Surrogate-model predictions

Crystal	Space group	System	Functional	Binding energy (positive if they attract) (B_C(0) + Sn_C(+2) → B_C–Sn_C(+2)) [eV]
4H-SiC	P6₃mc	B incorporated on the C sublattice adjacent to Sn incorporated on the C sublattice	surrogate HSE06	1.43